compound & space group & system & functional & remark & (-/0) acceptor level above the valence band [eV] \\
\hline
CaGe2O5 & P-1 & Sb on Ge's site & ML-DFT-HSE06 & further charges may be stable & 4.1 \\